Estimates for ideal, clean interfaces

At the ML-predicted r2SCAN+rVV10 level, rock-salt ThP(100) on tetragonal Mo₂B(211) shows a work of separation of 2.91 J/m².

At the ML-predicted r2SCAN+rVV10 level, hexagonal Pm(0001) on tetragonal SrCu₂O₂(101) (remark: this method failed a lab check: work of separation) shows a work of separation of 1.8 J/m².

According to ML-predicted r2SCAN+rVV10, rhombohedral NaInSe₂(11-20) on cubic SrF₂(110) has a work of separation of 0.65 J/m².

According to ML-predicted r2SCAN+rVV10, α-Pt₂Si(101) on face-centered cubic Ag(111) has a work of separation of 2.38 J/m².

At the ML-predicted r2SCAN+rVV10 level, hexagonal Zr₅Si₃(10-10) on cubic Co₂MnSi(110) shows a work of separation of 3.91 J/m².

At the ML-predicted r2SCAN+rVV10 level, orthorhombic PtGe(001) on orthorhombic Sr₂Si(001) (remark: this method failed a lab check: work of separation) shows a work of separation of 1.83 J/m².

According to ML-predicted r2SCAN+rVV10, I41/amd WB(001) on F-43m BeSe(100) (remark: this method failed a lab check: work of separation) has a work of separation of 1.26 J/m².

According to ML-predicted r2SCAN+rVV10, hexagonal Nb₂GaC(0001) on rhombohedral TlErS₂(0001) (remark: this method failed a lab check: work of separation) has a work of separation of 1.27 J/m².

At the ML-predicted r2SCAN+rVV10 level, CsCl-type NdHg(110) on cubic RhSi(110) shows a work of separation of 2.52 J/m².

According to ML-predicted r2SCAN+rVV10, rhombohedral RbLuSe₂(11-20) on rhombohedral RbHoS₂(11-20) has a work of separation of 0.54 J/m².

At the ML-predicted r2SCAN+rVV10 level, α2-Ti₃Al(0001) on bcc Li(110) shows a work of separation of 1.98 J/m².

According to ML-predicted r2SCAN+rVV10, Fm-3m YH2(110) on P4/mmm MnIr(110) has a work of separation of 2.58 J/m².

At the ML-predicted r2SCAN+rVV10 level, monoclinic MoO₂(010) on orthorhombic Ni₂Ge(100) shows a work of separation of 1.06 J/m².

At the ML-predicted r2SCAN+rVV10 level, cubic NbC(100) on thortveitite-type Lu₂Si₂O₇(010) (remark: this method failed a lab check: work of separation) shows a work of separation of 1.34 J/m².

At the ML-predicted r2SCAN+rVV10 level, Fe(110) deposited on ScB₂(10−11) (remark: this method has passed no lab check, and failed one on pairs that react) shows a work of separation of 4.17 J/m².

According to ML-predicted r2SCAN+rVV10, Pnma Ni2Si(100) on P4/mbm YB4(001) has a work of separation of 3.54 J/m².

According to ML-predicted r2SCAN+rVV10, rhombohedral RbSmSe₂(0001) on tetragonal BaSe₃(100) has a work of separation of 0.51 J/m².

According to ML-predicted r2SCAN+rVV10, Fm-3m LuS(100) on Cmcm TiSi2(010) has a work of separation of 2.06 J/m².

According to ML-predicted r2SCAN+rVV10, cubic Ba₃SnO(110) on cubic YH₂(111) has a work of separation of 0.51 J/m².

At the ML-predicted r2SCAN+rVV10 level, α-Al(111) on hexagonal CaAgP(10-10) (remark: this method failed a lab check: work of separation) shows a work of separation of 1.77 J/m².

According to ML-predicted r2SCAN+rVV10, P6/mmm ZrB2(11-20) on P4/mmm TiAlN2(001) [rock salt (100)] has a work of separation of 3.18 J/m².

According to ML-predicted r2SCAN+rVV10, NaCl-type ThGe(100) on tetragonal TiGa₃(101) has a work of separation of 2 J/m².

According to ML-predicted r2SCAN+rVV10, hexagonal Nb₂GaC(0001) on cubic NiAl(110) has a work of separation of 4.33 J/m².

At the ML-predicted r2SCAN+rVV10 level, I41md NbAs(001) on Fd-3m LaRh2(100) shows a work of separation of 3.83 J/m².

According to ML-predicted r2SCAN+rVV10, bcc Cr(110) on orthorhombic Sr₂SnS₄(010) (remark: this method failed a lab check: work of separation) has a work of separation of 1.8 J/m².

According to ML-predicted r2SCAN+rVV10, tetragonal Nb₅Si₃(100) on tetragonal HfO₂(001) (remark: this method failed a lab check: work of separation) has a work of separation of 2.07 J/m².

At the ML-predicted r2SCAN+rVV10 level, monoclinic TaS₃(10-1) on tetragonal CoPt(100) shows a work of separation of 1.83 J/m².

At the ML-predicted r2SCAN+rVV10 level, Pnnm CrB4(101) on I4/mmm Sr3Ti2O7(001) (remark: this method failed a lab check: work of separation) shows a work of separation of 0.96 J/m².

According to ML-predicted r2SCAN+rVV10, P4mm BaTiO3(210) on R-3m Sr2NBr(10-14) has a work of separation of 2.12 J/m².

According to ML-predicted r2SCAN+rVV10, Pmmn Cu3Al(100) on Im-3m V(110) has a work of separation of 4.01 J/m².

At the ML-predicted r2SCAN+rVV10 level, Pb(111) deposited on B-terminated HfB₂(0001) (remark: this method has passed no lab check, and failed one on pairs that react) shows a work of separation of 2.17 J/m².

At the ML-predicted r2SCAN+rVV10 level, F-43m ScAuSn(100) on F-43m BN(110) shows a work of separation of 0.73 J/m².